Surrogate-model predictions

surrogate r2SCAN gives vacancy-assisted diffusion of substitutional Ti on Si sites in SiC (P6$_3$mc, hexagonal) (4H, 1- charge state) a migration barrier of 4.12 eV. ML-estimated r2SCAN gives vacancy-assisted diffusion of substitutional Te on O sites in Ga$_2$O$_3$ (C2/m, monoclinic) (β-phase, 2+ charge state) a migration barrier of 2.57 eV. ML-predicted r2SCAN gives vacancy-assisted diffusion of substitutional H on N sites in TiN (Fm$\bar{3}$m, cubic) (rock-salt) a migration barrier of 2.18 eV. surrogate r2SCAN gives vacancy-assisted diffusion of substitutional La on Ti sites in Ti (P6$_3$/mmc, hexagonal) (hcp) a migration barrier of 0.94 eV. ML-HSE06 gives vacancy-assisted diffusion of substitutional Ni on Ca sites in CaF$_2$ (Fm$\bar{3}$m, cubic) (fluorite-type, 2- charge state) a migration barrier of 1.84 eV. estimated r2SCAN predicts that S$_\text{i}$ migration in MgO (Fm$\bar{3}$m, cubic) (rock-salt, 2- charge state) has a migration barrier of 1.88 eV. ML-r2SCAN predicts that vacancy-assisted diffusion of substitutional S on As sites in GaAs (F$\bar{4}$3m, cubic) (zinc-blende, neutral charge state) has a migration barrier of 2.56 eV. estimated HSE06 predicts that Fe$_\text{i}$ migration in Si$_2$N$_2$O (Cmc2$_1$, orthorhombic) (orthorhombic, 3+ charge state) has a migration barrier of 0.72 eV. ML-predicted r2SCAN predicts that Ga$_\text{i}$ migration in AlAs (F$\bar{4}$3m, cubic) (zinc-blende, 1+ charge state) has a migration barrier of 1.21 eV. ML-estimated r2SCAN predicts that Ta migration by the interstitial mechanism in Al2O3 (C2/m) (θ-phase, charge +2) has a migration barrier of 1.6 eV. surrogate r2SCAN predicts that vacancy-assisted diffusion of substitutional Cr on C sites in TiC (Fm$\bar{3}$m, cubic) (rock-salt) has a migration barrier of 4.95 eV. ML-estimated r2SCAN gives Ti$_\text{i}$ migration in In$_2$O$_3$ (Ia$\bar{3}$, cubic) (bixbyite, 2+ charge state) a migration barrier of 1.66 eV. ML-predicted r2SCAN predicts that Fe migration by the interstitial mechanism in Cu2O (Pn-3m) (cuprite, charge +3) has a migration barrier of 0.62 eV. ML-predicted r2SCAN gives Ge migration by the interstitial mechanism in GaP (F-43m) (zinc-blende, charge 0) a migration barrier of 0.8 eV. surrogate r2SCAN gives He$_\text{i}$ migration in InP (F$\bar{4}$3m, cubic) (zinc-blende, 2+ charge state) a migration barrier of 1.06 eV. surrogate HSE06 gives Mo$_\text{i}$ migration in Sc$_2$O$_3$ (Ia$\bar{3}$, cubic) (bixbyite, 1+ charge state) a migration barrier of 2.18 eV. ML-r2SCAN predicts that vacancy-assisted diffusion of substitutional I on O sites in ZrO$_2$ (P2$_1$/c, monoclinic) (monoclinic, 1+ charge state) has a migration barrier of 2.95 eV. estimated HSE06 gives vacancy-assisted diffusion of substitutional N on S sites in ZnS (F$\bar{4}$3m, cubic) (zinc-blende, neutral charge state) a migration barrier of 2.51 eV. ML-estimated r2SCAN gives vacancy-assisted diffusion of substitutional F on Te sites in ZnTe (F$\bar{4}$3m, cubic) (zinc-blende, 2+ charge state) a migration barrier of 1.71 eV. surrogate HSE06 predicts that N$_\text{i}$ migration in BeO (P6$_3$mc, hexagonal) (wurtzite, 1+ charge state) has a migration barrier of 2.5 eV. surrogate HSE06 predicts that Sn migration by the vacancy mechanism in CdTe (F-43m) (zinc-blende, on Cd's site, paired with a vacancy of Cd, charge 0) has a migration barrier of 1.51 eV. ML-r2SCAN gives Si migration by the interstitial mechanism in InGaAs2 (P-4m2) (ordered zinc-blende, charge 0) a migration barrier of 0.58 eV. ML-estimated HSE06 predicts that Zr$_\text{i}$ migration in BAs (F$\bar{4}$3m, cubic) (zinc-blende, 2+ charge state) has a migration barrier of 2.5 eV. estimated r2SCAN gives vacancy-assisted diffusion of substitutional B on Cu sites in Cu (Fm$\bar{3}$m, cubic) (fcc) a migration barrier of 0.85 eV.